Approximate values from a learned model (not simulated directly)

With ML-r2SCAN meta-GGA, we obtain for the (112) surface of MgMoO4·H2O in P-1 a valence band maximum below the vacuum level of 7.66 eV.